Rough figures, taken from calculations and perturbed at random

[approximate HSE06] 3C-SiC, Al on Si's site next to C on Si's site (remark: Al_Si(0) may not be converged): binding energy with pair and constituents neutral = -0.06 eV
[approximate r2SCAN] Sc2O3 in Ia-3, Be migration by the interstitial mechanism, bixbyite, charge +2: activation energy for migration (in all three dimensions) = 1.7 eV
[approximate HSE06] wurtzite GaN, one Li atom in place of a host Ga atom immediately neighbouring B occupying one Ga site: thermodynamic charge transition level (0/-1) from the valence band = 0.53 eV
[approximate r2SCAN] Si3N4 in P63/m, Pt_i carrying total charge 0, β-phase: migration barrier (along [0 0 1]) = 0.16 eV
[approximate r2SCAN] GeO2, H(i) in charge state +1, rutile: diffusion barrier (along [0 0 1]) = 0.55 eV
[approximate r2SCAN] Al2O3 in C2/m, interstitial Fe atom [+3], θ-phase, unpaired electrons: 5: long-range migration barrier (along [0 1 0]) = 0.69 eV
[approximate r2SCAN] bulk 2H-MoS2, Al_i [+1]: migration barrier (within the (0 0 1) plane) = 0.91 eV
[approximate HSE06] monoclinic ZrO2, nearest-neighbour configuration of a single Ti atom replacing Zr and the F_i defect (remark: the host may rearrange around Ti_Zr–F_i(0); Ti_Zr–F_i can rearrange into a lower defect): 0/-1 level, VBM-referenced = 1.16 eV
[approximate HSE06] monoclinic HfO2, single O vacancy and a single Y atom replacing Hf side by side: binding energy associated with Y_Hf(-1) + v_O(+2) → Y_Hf–v_O(+1) = 0.73 eV
[approximate HSE06] SiO2 in P3221, Li_i(+1), α-quartz: migration energy (along [0 0 1]) = 0.02 eV
[approximate HSE06] Si-I, S substituting for Si adjacent to Ge at a site normally held by Si: neutral complex dissociation energy = 0.35 eV
[approximate HSE06] HfZrO4 in Pc, Al occupying one Zr site with Ta on the Hf sublattice as its nearest neighbour, an ordered alloy (remark: some electrons of Al_Zr–Ta_Hf(-3) may be the host's own; some electrons of Al_Zr–Ta_Hf(-4) may be the host's own): depth of the -3/-4 level below the CBM = 0.16 eV
[approximate HSE06] SiGe, ordered as zinc blende (the real alloy is random), B_Si-Sb_Si complex (remark: B_Si(-1) can rearrange into a lower defect): binding energy (positive if they attract) (Fermi level at the valence band's top) = 0.51 eV
[approximate r2SCAN] Co in P63/mmc, Re_Co with a neighbouring V_Co, hcp: long-range migration barrier (in all three dimensions) = 0.64 eV
[approximate HSE06] InGaZnO4 in P2/m, Hf occupying one In site next to Mg on the Zn sublattice, an ordered alloy: binding energy when E_F lies at the valence band's top = 0.09 eV
[approximate HSE06] bixbyite In2O3 in Ia-3, Ga substituting for In paired with the Ga-on-In substitution at nearest-neighbour distance: complex binding energy, Ga_In(0) + Ga_In(+1) → Ga_In–Ga_In(+1) = 0.13 eV
[approximate r2SCAN] bulk hexagonal BN, interstitial Ta atom in charge state +2, unpaired electrons: 3: activation energy for migration (within the (0 0 1) plane) = 1.29 eV
[approximate HSE06] cubic GaAs, As on Ga's site next to As on Ga's site (remark: the host may rearrange around As_Ga–As_Ga(0); at or just beyond a band edge in HSE06): location of ε(0/-2) above the valence band edge = 1.39 eV
[approximate HSE06] MgO, interstitially diffusing Pd with charge +2, rock-salt: kinetic barrier to long-range diffusion (in all three dimensions) = 0.82 eV
[approximate HSE06] anatase (TiO2), nearest-neighbor pair of an oxygen vacancy and substitutional magnesium on the titanium sublattice: binding energy (positive if they attract) (between neutral defects) = 5.38 eV
[approximate HSE06] ZnTe in F-43m, vacant Zn site directly beside the Cl-on-Te substitution: binding energy with pair and constituents neutral = 2.64 eV
[approximate HSE06] zinc-blende AlAs in F-43m, O on As's site next to Si on Al's site: (+2/+1) level measured from the valence band maximum = 0.57 eV
[approximate HSE06] cubic Y2O3, Ge on Y's site next to a vacancy of O: position of the -1/-2 level above the VBM = 4.97 eV
[approximate r2SCAN] wurtzite BeO, -1 state of the interstitial Au atom (remark: In r2SCAN a form with the displaced host atom further from the guest, or the host further rearranged, lies up to 0.3 eV below the lowest compact form): migration barrier (within the (0 0 1) plane) = 1.72 eV
[approximate HSE06] rutile SnO2, Ta occupying one Sn site and substitutional Al on the Sn site side by side: neutral-state association energy = 2.63 eV
[approximate HSE06] HfSiO4 in I41/amd, F atom occupying an O site next to a Ti_Hf substitution: ε(0/-1) − E_V = 5.7 eV
[approximate HSE06] diamond (C), As-on-C substitution and Al occupying one C site on neighbouring sites: binding energy (positive if they attract) (Fermi level at the valence band's top) = 0.18 eV
[approximate HSE06] monoclinic Ga2O3, Ge on Ga's site next to interstitial O: transition level below conduction band (+1/-1) = 1.41 eV
[approximate HSE06] zinc-blende CdTe, Ag_Cd-Ga_Cd pair: binding energy for Ag_Cd(-1) + Ga_Cd(+1) → Ag_Cd–Ga_Cd(0) = 0.58 eV
[approximate HSE06] zinc-blende InP in F-43m, nearest-neighbour configuration of Be at a site normally held by In and the C_P substitutional defect: binding energy (positive if they attract) (Be_In(-1) + C_P(-1) → Be_In–C_P(-2)) = -0.68 eV
[approximate HSE06] 2H-WSe2 in P63/mmc, empty W lattice site and the V_W defect side by side (remark: the host may rearrange around v_W–v_W(-1)): 0/-1 thermodynamic level (from VBM) = 0.49 eV
[approximate HSE06] wurtzite AlN, C_N-V_Al pair (remark: C_N–v_Al(+5) can rearrange into a lower defect; C_N–v_Al(+5) may not be converged; C_N–v_Al can rearrange into a lower defect; C_N(+4) may not be converged; v_Al can rearrange into a lower defect): complex binding energy, C_N(+4) + v_Al(+1) → C_N–v_Al(+5) = 6.85 eV